Machine-learning estimates, not calculations

orthorhombic V2C (110) on an orthorhombic ZrSi (001) substrate
functional: ML-predicted r²SCAN+rVV10
separation work: 3.6 J/m2

cubic Pb (111) on a rhombohedral B6P (01-12) substrate
functional: ML-predicted r²SCAN+rVV10
remark: this method failed a lab check: work of separation
separation work: 1.6 J/m2

tetragonal Cu2CdGeTe4 (110) on a tetragonal CdSnP2 (110) substrate
functional: ML-predicted r²SCAN+rVV10
separation work: 0.9 J/m2

cubic Li (110) on a trigonal CaMg2Bi2 (0001) substrate
functional: ML-predicted r²SCAN+rVV10
remark: this method failed a lab check: work of separation
separation work: 1 J/m2

rhombohedral CuGaO2 (01-12) on an orthorhombic Pb2OClF (010) substrate
functional: ML-predicted r²SCAN+rVV10
separation work: 0.6 J/m2

W (110) [Pm-3n] on a rhombohedral LiPb (10-11) substrate
functional: ML-predicted r²SCAN+rVV10
separation work: 2.4 J/m2

orthorhombic Ga (111) on a hexagonal Cd (0001) substrate
functional: ML-predicted r²SCAN+rVV10
separation work: 1.1 J/m2

tetragonal CuInSe2 (110) on an orthorhombic BiInO3 (010) substrate
functional: ML-predicted r²SCAN+rVV10
separation work: 1.1 J/m2

cubic MgS (100) on a monoclinic As2Te3 (001) substrate
functional: ML-predicted r²SCAN+rVV10
separation work: 0.3 J/m2

tetragonal Y2BiO2 (101) on a tetragonal PdHg (101) substrate
functional: ML-predicted r²SCAN+rVV10
separation work: 1.1 J/m2

Immm V3B4(001) on Pm-3m UO3(100)
functional: ML-predicted r²SCAN+rVV10
remark: this method failed a lab check: work of separation
separation work: 3.4 J/m2

P213 RhSi(110) on P4/mmm CoPt(100)
functional: ML-predicted r²SCAN+rVV10
separation work: 4.2 J/m2